compound	symmetry	case	method	remark	result
orthorhombic BaZnOS (010) covered by marcasite-type NiSb$_2$ (010)	-	-	ML-r2SCAN+rVV10	this method failed a lab check	interface separation energy 0.44 J m-2
Fm-3m NaI(110) on Cmcm Ta3N5(110)	-	-	ML-r2SCAN+rVV10	this method failed a lab check	interface separation energy 0.49 J m-2
rhombohedral AlSn$_{12}$BiAu$_{16}$	R-3m	-	ML-r2SCAN+rVV10	-	formation energy per atom -0.08 eV atom⁻¹
amorphous Al$_2$O$_3$-MgO-La$_2$O$_3$-HfO$_2$ (molar ratio 37.3:40.3:11.9:10.4)	-	-	ML-r2SCAN with HSE06's shift	a learned potential made the glass; this method failed a lab check	estimated optical band gap E$_g$ from the Tauc plot 5.86 eV
platinum containing dissolved cadmium at 600 kelvin	-	-	ML-r2SCAN	-	Gibbs energy of GB segregation -0.20 eV
monoclinic Cu$_2$Nb$_2$SeS$_3$	C2	$\mathrm{v_{Nb}}$, growth conditions giving the lowest defect formation energy	ML-r2SCAN with HSE06 band edges	further charges may be stable	defect formation energy at mid-gap 2.20 eV
CuAu(101) on LaAlO3(11−20) (rhombohedral perovskite structure)	-	-	ML-r2SCAN+rVV10 with HSE06 band edges	-	n-type SBH 1.83 eV
La(SiN2)F	Cmcm	-	ML-r2SCAN	-	electronic contribution to the dielectric constant 4.56
two-layer CdAlBr$_4$	-	-	ML-r2SCAN+rVV10	this method failed a lab check	separation work 0.174 J m-2
rhombohedral ScSb$_3$S$_6$	R-3m	-	ML-r2SCAN+rVV10	-	K$_0$ 35.2 GPa
Au4InSb	Cmcm	(001) surface	ML-r2SCAN	-	r²SCAN ΔE$_{ads}$(H) 0.18 eV
In(101) on Sb2O3(100) (valentinite structure)	-	-	ML-r2SCAN+rVV10	this method failed a lab check	work of interfacial separation per unit area 0.24 J m-2